Estimated by a model fitted to DFT

{"formula": "cubic BN", "case": "first-neighbour pair formed by Zr substituting for B and one Mg atom in place of a host B atom", "xc": "ML-HSE06", "binding energy (positive if they attract) (Mg_B(-1) + Zr_B(-1) → Mg_B–Zr_B(-2)) [eV]": 0.06}
{"formula": "polar orthorhombic HfO2", "case": "Lu on Hf's site next to Lu on Hf's site", "xc": "estimated HSE06", "binding energy associated with Lu_Hf(+1) + Lu_Hf(+1) → Lu_Hf–Lu_Hf(+2) [eV]": 0.69}
{"formula": "wurtzite GaN", "sg": "P63mc", "case": "Ca on Ga's site next to interstitial Cr", "xc": "surrogate HSE06", "binding energy, neutral complex from neutral partners [eV]": 3.21}
{"formula": "α-quartz SiO2", "case": "Na on the Si sublattice in the first coordination shell of interstitial K", "xc": "ML-estimated HSE06", "energy lowering upon pairing, Na_Si(-1) + K_i(+1) → Na_Si–K_i(0) [eV]": 2.65}
{"formula": "zircon, ZrSiO4", "case": "substitutional C on the Zr site as a nearest neighbour of F substituting for O", "xc": "surrogate HSE06", "binding energy of the +2 complex [eV]": 0.85}
{"formula": "alpha-Al2O3", "sg": "R-3c", "case": "Fe at an Al site paired with a vacancy on the Al site", "xc": "estimated HSE06", "binding energy (positive if they attract) (Fe_Al(+1) + v_Al(0) → Fe_Al–v_Al(+1)) [eV]": 0.88}
{"formula": "fluorite CeO2", "case": "interstitial F next to interstitial Ni", "xc": "ML-HSE06", "binding energy, neutral complex from neutral partners [eV]": 2.12}
{"formula": "zinc-blende GaAs", "case": "first-neighbour pair formed by the Co_i defect and the Na interstitial", "xc": "ML-estimated HSE06", "stabilization energy of the pair in Co_i(+1) + Na_i(+1) + 2 e⁻ → Co_i–Na_i(0) [eV]": -0.05}
{"formula": "anatase TiO2", "case": "substitutional La on the Ti site as a nearest neighbour of the Ti monovacancy", "xc": "ML-HSE06", "binding energy of the pair in charge state 0 [eV]": 1.04}
{"formula": "SiGe, ordered as zinc blende (the real alloy is random)", "case": "Zn substituting for Si beside an Y atom occupying a Si site", "xc": "ML-HSE06", "binding energy for Y_Si(-1) + Zn_Si(-2) → Y_Si–Zn_Si(-3) [eV]": -0.52}
{"formula": "germanium", "case": "1NN complex of substitutional P on the Ge site with an extra Na atom between lattice sites", "xc": "ML-HSE06", "binding energy (positive if they attract) (between neutral defects) [eV]": 0.09}
{"formula": "rutile GeO2", "case": "interstitial Li paired with a Na atom at an interstitial site", "xc": "ML-HSE06", "binding energy with the Fermi level at the conduction band's bottom [eV]": -0.07}